Estimates from a network trained on simulations for possibly hypothetical materials

ML-r2SCAN meta-GGA run on SrYCuTe3 (space group Pnma) finished: electron effective mass = 0.5 mₑ
ML-r2SCAN meta-GGA run on SrCaBr2Cl2F16 (space group P-1) finished: electron effective mass = 8 mₑ
ML-r2SCAN meta-GGA run on KNa11Rh6F36 (space group R3) finished: electron effective mass = 37 mₑ
ML-r2SCAN+U run on CoCrF6 (space group R-3) finished: electron effective mass = 8 mₑ
ML-r2SCAN meta-GGA run on Ra2MgF6 (space group I4/mmm) finished: electron effective mass = 0.5 mₑ
ML-r2SCAN+rVV10 run on Li2SrBr4 (space group C2/m) finished: electron effective mass = 0.4 mₑ
ML-r2SCAN meta-GGA run on NASICON NaZr2(PO4)3 finished: electron effective mass = 7 mₑ
ML-r2SCAN meta-GGA run on Al2Ga4Ag3AsSe9 (space group P-31c) finished: electron effective mass = 0.15 mₑ